crystal & method & remark & work of separation [J/m²] \\
\hline
Ca(111) on ReO3(110) (rhenium trioxide structure) & ML-r²SCAN+rVV10 & this method failed a lab check & 4.0 \\
pseudobrookite-structured Ta3N5 (011)–Au (001) interface & ML-r²SCAN+rVV10 & this method failed a lab check & 1.1 \\
N-terminated TaN (11−21) (ε-TaN type)–Ba (110) interface & ML-r²SCAN+rVV10 & this method failed a lab check & 1.9 \\
fluorite-structured SrF2 (111)–CuPd (110) interface & ML-r²SCAN+rVV10 & this method failed a lab check & 0.6 \\